Q: What does ML-r2SCAN+rVV10 with HSE06 band edges give for Re(0001) on CaCO3(10−14) (calcite structure)?
A: The electron Schottky barrier is 3.45 eV.